FrKTlBr3 (P21/m) / ML-r2SCAN+rVV10 / mean electron effective mass 0.76 electron masses
Ba<sub>2</sub>SiAs<sub>4</sub> (Pnma, #62) / ML-r2SCAN+rVV10 / mean electron effective mass 0.59 electron masses
Nb<sub>3</sub>Se<sub>5</sub>Cl<sub>7</sub> (P2<sub>1</sub>/m, #11) / ML-r2SCAN+rVV10 / mean electron effective mass 2.76 electron masses
melilite-type Sr<sub>2</sub>MgGe<sub>2</sub>O<sub>7</sub>, carriers: electrons / ML-HSE06 with spin-orbit coupling where it matters, over all directions / mean electron effective mass 0.43 electron masses
Ge6H14N2O9 (C2/c) / ML-r2SCAN+rVV10 / mean electron effective mass 1.48 electron masses
ordered Ga<sub>0.5</sub>Al<sub>0.5</sub>Sb (P-4m2, #115) / ML-r2SCAN, without spin-orbit coupling, over all directions / mean electron effective mass 0.137 electron masses
KScO<sub>2</sub> (I-42d, #122) / ML-r²SCAN / mean electron effective mass 0.57 electron masses
K<sub>4</sub>MgTc<sub>3</sub>Cl<sub>16</sub> (P-1, #2) / ML-r2SCAN+rVV10 / mean electron effective mass 21.1 electron masses
Cs<sub>2</sub>K<sub>2</sub>OI<sub>2</sub> (I4/mmm, #139) / ML-r2SCAN+rVV10 / mean electron effective mass 0.38 electron masses
C18H13F2HfSe2 (P-1) / ML-r2SCAN+rVV10 / mean electron effective mass 4.7 electron masses
C<sub>7</sub>H<sub>5</sub>MgNO<sub>5</sub> (P2<sub>1</sub>/c, #14) / ML-r2SCAN+rVV10 / mean electron effective mass 6.7 electron masses
Ge<sub>2</sub>VI<sub>6</sub> (P-31m, #162) / ML-r2SCAN+U+rVV10 / mean electron effective mass 0.74 electron masses